All results below come from a machine-learned surrogate that estimates what the named method would give; none is a calculation or measurement. Some random noise has been added.

The ML-r2SCAN+rVV10 value of the work of separation (relaxed separated slabs minus the joined interface, per unit area, with the impurity on its preferred side) for the Al3Sc(111)/WSi2(001) (molybdenum disilicide structure) junction incorporating an amount of F equivalent to 1/3 ML (remark: this method has passed no lab check, and failed one on pairs that react) is about 0.96 J/m².
With ML-HSE06, the defect-pair binding energy for F occupying one As site adjacent to Zr substituting for Ga in zinc-blende GaAs (remark: all defects neutral) is about 1.4 eV.
Note on Re(0001) bonded to MoO2(-101) (tugarinovite structure) with N at 3.7 atoms per nm² in between (remark: not checked against measurements): interfacial work of separation (both surfaces relaxed, impurity retained by the one that binds it more strongly) with ML-r2SCAN is 1.4 J/m2.
The relaxed interfacial work of separation that ML-r2SCAN+rVV10 assigns to a film of Ni(111) on Si3N4(0001) (β-silicon nitride structure) with P impurities at 1.2e15 cm⁻² at the interface (remark: this method failed its lab check) is 1.6 J/m².
At the ML-HSE06 level, the pair binding energy for a pair of adjacent defects in Cu2O comprising a single O vacancy and Br on the O sublattice (remark: all defects neutral) is 0.99 eV.
Using ML-HSE06, we find that the binding energy of the added interstitial for a vacancy whose nearest neighbours include two Bi in silicon after capturing the Al interstitial (remark: all defects neutral) is 3.92 eV.
